Calculated results with some random noise added

With approximate HSE06, we obtain for a Nb–C defect pair (NbHf–CO) in monoclinic hafnium dioxide [P2₁/c, #14] a binding energy of the complex (positive if bound) for C_O•• + Nb_Hf• ⇌ (C_O-Nb_Hf)••• of 0.03 eV.
With approximate HSE06, we obtain for a Mg–F defect pair (MgAl–FO) in alpha-aluminium oxide a binding energy of the complex (positive if bound) for Fermi level at the conduction band minimum of -0.19 eV.
Calculations on a Li–Cd defect pair (Liᵢ–Cd_Ga) in wurtzite gallium(III) nitride with approximate HSE06 yield a binding energy of the complex (positive if bound) for Cd_Ga′ + Liᵢ• ⇌ (Cd_Ga-Liᵢ)× of 0.38 eV.
With approximate HSE06, we obtain for a H–Y defect pair (Hᵢ–Y_Ge) in α-quartz germanium oxide (remark: Y_Ge can rearrange into a lower defect) a binding energy of the complex (positive if bound) for Fermi level in the middle of the gap of 1.63 eV.
With approximate HSE06, we obtain for a Hf–Ca defect pair (HfY–CaY) in C-type yttrium(III) oxide a binding energy of the complex (positive if bound) for Ca_Y′ + Hf_Y• ⇌ (Ca_Y-Hf_Y)× of 0.4 eV.
With approximate HSE06, we obtain for a Sr–Ge defect pair (SrZr–GeZr) in m-zirconium oxide (remark: the host may rearrange around Ge_Zr–Sr_Zr(0); the host may rearrange around Sr_Zr(0)) a binding energy of the complex (positive if bound) for neutral defects of 1.36 eV.
With approximate HSE06, we obtain for P on Si's site next to Y on Zr's site in ZrSiO4 [I41/amd] (remark: some electrons of P_Si(-3) may be the host's own) a binding energy of the complex (positive if bound) for Fermi level at the host's own trapped electron's level of -0.25 eV.
With approximate HSE06, we obtain for a vacancy–P defect pair (VC–PC) in 4H-silicon carbide a binding energy of the complex (positive if bound) for P_C• + Va_C• ⇌ (P_C-Va_C)•• of 0.27 eV.
With approximate HSE06, we obtain for an O–Be defect pair (OP–BeIn) in zinc-blende indium(III) phosphide [F4̄3m, #216] a binding energy of the complex (positive if bound) for Be_In′ + O_P• ⇌ (Be_In-O_P)× of 0.71 eV.
With approximate HSE06, we obtain for a vacancy–Al defect pair (VO–AlSi) in hafnon (hafnium orthosilicate) a binding energy of the complex (positive if bound) for neutral defects of 3.25 eV.
With approximate HSE06, we obtain for a vacancy–N defect pair (VS–NS) in 2H-molybdenum(IV) sulfide a binding energy of the complex (positive if bound) for N_S× + Va_S× ⇌ (N_S-Va_S)× of 1.4 eV.
Calculations on C on O's site next to N on O's site in alpha-quartz SiO2 [P3221] with approximate HSE06 yield a binding energy of the complex (positive if bound) for Fermi level in the middle of the gap of 2.44 eV.
With approximate HSE06, we obtain for a vacancy–Si defect pair (VAl–SiAl) in wurtzite aluminum nitride (remark: v_Al can rearrange into a lower defect) a binding energy of the complex (positive if bound) for Si_Al• + Va_Al′′ ⇌ (Si_Al-Va_Al)′ of 1.25 eV.
With approximate HSE06, we obtain for an O–H defect pair (Oᵢ–Hᵢ) in monoclinic gallia a binding energy of the complex (positive if bound) for Hᵢ• + Oᵢ′′ ⇌ (Hᵢ-Oᵢ)′ of 1.79 eV.
Calculations on a Te–Si defect pair (TeAs–SiAl) in zinc-blende aluminum arsenide with approximate HSE06 yield a binding energy of the complex (positive if bound) for Fermi level in the middle of the gap of -0.46 eV.
With approximate HSE06, we obtain for Hf on In's site next to a vacancy of O in InGaZnO4 [P2/m] (an ordered alloy) a binding energy of the complex (positive if bound) for Hf_In• + Va_O•• ⇌ (Hf_In-Va_O)••• of -0.31 eV.
With approximate HSE06, we obtain for a Te–N defect pair (TeP–NP) in zinc-blende gallium(III) phosphide a binding energy of the complex (positive if bound) for neutral defects of 0.26 eV.
With approximate HSE06, we obtain for a Si–Sb defect pair (Siᵢ–Sb_Si) in diamond cubic silicon a binding energy of the complex (positive if bound) for Sb_Si• + Siᵢ• ⇌ (Sb_Si-Siᵢ)•• of 0.09 eV.
Calculations on a Sn–B defect pair (SnGe–BSi) in zinc-blende Si₀.₅Ge₀.₅ [F4̄3m, #216] (atomically ordered alloy) with approximate HSE06 (remark: B_Si–Sn_Ge(-1) can rearrange into a lower defect; B_Si(-1) can rearrange into a lower defect; Sn_Ge(0) can rearrange into a lower defect) yield a binding energy of the complex (positive if bound) for Fermi level at the valence band maximum of -0.1 eV.
With approximate HSE06, we obtain for N on B's site next to O on N's site in h-BN [P63/mmc] a binding energy of the complex (positive if bound) for N_B× + O_N• ⇌ (N_B-O_N)• of 0.85 eV.
With approximate HSE06, we obtain for a H–Mg defect pair (Hᵢ–Mg_Ti) in rutile titania (remark: sensitive to the host's soft mode) a binding energy of the complex (positive if bound) for Fermi level at the host's own trapped electron's level of -0.1 eV.
With approximate HSE06, we obtain for In on Ga's site next to interstitial H in zinc-blende GaAs [F-43m] a binding energy of the complex (positive if bound) for In_Ga× + Hᵢ• ⇌ (In_Ga-Hᵢ)• of 0.12 eV.
With approximate HSE06, we obtain for a Na–Mg defect pair (NaZn–MgZn) in zincite (zinc(II) oxide) (remark: a level of Na_Zn may be missing) a binding energy of the complex (positive if bound) for Fermi level at the conduction band minimum of 0.1 eV.
With approximate HSE06, we obtain for a Si–Hf defect pair (SiIn–HfIn) in cubic indium sesquioxide a binding energy of the complex (positive if bound) for Hf_In• + Si_In• ⇌ (Hf_In-Si_In)•• of 0 eV.
With approximate HSE06, we obtain for a vacancy–Hf defect pair (VLa–HfAl) in rhombohedral lanthanum aluminum oxide [R3̄c, #167] (remark: the host may rearrange around Hf_Al–v_La(0)) a binding energy of the complex (positive if bound) for Hf_Al• + Va_La′ ⇌ (Hf_Al-Va_La)× of 0.56 eV.
Calculations on a H–Ag defect pair (Hᵢ–Ag_Zn) in cubic zinc(II) sulfide with approximate HSE06 yield a binding energy of the complex (positive if bound) for neutral defects of 3.09 eV.